Estimates, from a fitted model

Columns: ML-estimated volume per atom [Å³]; ML-estimated formation enthalpy [eV atom⁻¹]
NaNpAgO3 is 14.42 -2.36
NpH2CN2O8 is 12.58 -1.21
CaNpPH2O7 is 11.96 -2.62
Pu2.85Ce0.15Pd4 is 20.6 -0.75
K2U0.7W0.3O4 is 17.43 -2.72
Rb2U3Se2O14 is 17.54 -2.51
ThVO2 is 13.79 -2.96
Pu3Fe is 22.2 -0.14
NpP0.6As1.4H2CO8 is 13.20 -1.93
UPdBr is 23.7 -0.99
CaNd0.2Pu0.8Mn2O6.04 (Pnma) is 11.22 -2.78
Na0.95K0.05UBO5 is 13.54 -2.90
CrU2S5 is 20.4 -1.61
Pa2Cd2O7 is 14.29 -2.93
Li2U3Te2O14 is 14.81 -2.55
CsAuS1.94U0.06O8 is 15.99 -1.42